Properties predicted by machine learning for possibly hypothetical materials.

* hexagonal YGa2(11-20)/β-TeO3(12-32): ML-r²SCAN+rVV10 with HSE06 band edges (remark: this method failed a lab check) electron barrier -0.4 eV
* amorphous Zr24.12Ta7.07Hf0.96O67.85: ML-r2SCAN meta-GGA (remark: a learned potential made the glass) static dielectric constant 23
* Pm-3m LaB6(111) on Pn-3m SiC2N4(110), fit 3: ML-r²SCAN+rVV10 with HSE06 band edges (remark: this method failed a lab check) electron barrier 2.6 eV
* orthorhombic InMgO2 (Pnnm), neutral indium vacancy (V_In), In-rich limit: ML-r2SCAN meta-GGA formation energy 3.3 eV